Sn2VO6 in Pbcn; ML-HSE06; predicted smallest valence-to-conduction band separation at the same k-point: 2.69 eV
rhombohedral MgCaSe2 in #166; ML-r2SCANh; predicted smallest valence-to-conduction band separation at the same k-point: 3.97 eV
HZnRhO4 in Imma; ML-HSE06; predicted smallest valence-to-conduction band separation at the same k-point: 2.12 eV
monoclinic U2Ge3W8O31 in #15; ML-HSE06; predicted smallest valence-to-conduction band separation at the same k-point: 1.11 eV
monoclinic Cu2V6KTeClO20 in #11; ML-r²SCAN; predicted smallest valence-to-conduction band separation at the same k-point: 1.17 eV
monoclinic barium zinc orthosilicate (BaZnSiO4) in #8; ML-HSE06; predicted smallest valence-to-conduction band separation at the same k-point: 5.40 eV
monoclinic VMn2O4F in #10; ML-r2SCAN+rVV10; predicted smallest valence-to-conduction band separation at the same k-point: 0.84 eV
tetragonal Cr2AlKO8 in #119; ML-r²SCAN; predicted smallest valence-to-conduction band separation at the same k-point: 2.59 eV
monoclinic Sb2SiTe5 in #5; ML-r2SCAN+rVV10; predicted smallest valence-to-conduction band separation at the same k-point: 0.78 eV
CaHgCd2F8 in Pmmm; ML-HSE06; predicted smallest valence-to-conduction band separation at the same k-point: 4.55 eV
triclinic C15H12Cl2N4O in #2; ML-r2SCAN+rVV10; predicted smallest valence-to-conduction band separation at the same k-point: 3.23 eV
rhombohedral rubidium hexafluorophosphate (RbPF6) in #166; ML-r²SCAN; predicted smallest valence-to-conduction band separation at the same k-point: 8.19 eV
vacancy-ordered double perovskite cesium hexabromotitanate; ML-HSE06; predicted smallest valence-to-conduction band separation at the same k-point: 2.77 eV
Nd2TeH2S in P21/m; ML-r2SCAN+rVV10 (remark: 4f levels left out); predicted smallest valence-to-conduction band separation at the same k-point: 1.42 eV
hexagonal AuCa2O2Cl in #189; ML-r²SCAN; predicted smallest valence-to-conduction band separation at the same k-point: 3.18 eV
orthorhombic copper(II) gallate (CuGa2O4) in #51; ML-r2SCAN+U; predicted smallest valence-to-conduction band separation at the same k-point: 1.97 eV
triclinic LaCs5Cl8 in #1; ML-r2SCAN+rVV10; predicted smallest valence-to-conduction band separation at the same k-point: 5.12 eV
NaAg2NdF8 in I422; ML-r²SCAN (remark: 4f levels left out); predicted smallest valence-to-conduction band separation at the same k-point: 1.27 eV
monoclinic CuBiO2 in #11; ML-r2SCAN+rVV10; predicted smallest valence-to-conduction band separation at the same k-point: 1.36 eV
orthorhombic ZnNb3Ca6CN11 in #64; ML-GW (G0W0@r2SCAN); predicted smallest valence-to-conduction band separation at the same k-point: 2.96 eV
triclinic bismuth tantalate (BiTaO4) in #1; ML-r²SCAN; predicted smallest valence-to-conduction band separation at the same k-point: 3.35 eV
monoclinic potassium tetrafluoroiodate (KIF4) in #15; ML-HSE06; predicted smallest valence-to-conduction band separation at the same k-point: 4.77 eV
rhombohedral Sc3As6N13 in #160; ML-HSE06; predicted smallest valence-to-conduction band separation at the same k-point: 3.26 eV
tetragonal Pd3PtS4 in #84; ML-HSE06; predicted smallest valence-to-conduction band separation at the same k-point: 0.93 eV
Ni2Ga2O5 in C2/m; ML-HSE06; predicted smallest valence-to-conduction band separation at the same k-point: 3.54 eV
orthorhombic scandium niobate (ScNbO4) in #52; ML-GGA-PBEsol; predicted smallest valence-to-conduction band separation at the same k-point: 3.43 eV
Y2Co(SeO4)2(TeO3)2 in P-1; ML-HSE06; predicted smallest valence-to-conduction band separation at the same k-point: 4.57 eV
Na2KSbBr6 in R3; ML-HSE06; predicted smallest valence-to-conduction band separation at the same k-point: 4.02 eV
monoclinic LaSrO3 in #11; ML-r2SCAN+U; predicted smallest valence-to-conduction band separation at the same k-point: 2.27 eV
cubic PdGeS in #198; ML-HSE06; predicted smallest valence-to-conduction band separation at the same k-point: 1.00 eV
trigonal cobalt difluoride (CoF2) in #162; ML-HSE06; predicted smallest valence-to-conduction band separation at the same k-point: 5.05 eV
RbAlAs2O7 in P-1; ML-r²SCAN; predicted smallest valence-to-conduction band separation at the same k-point: 4.30 eV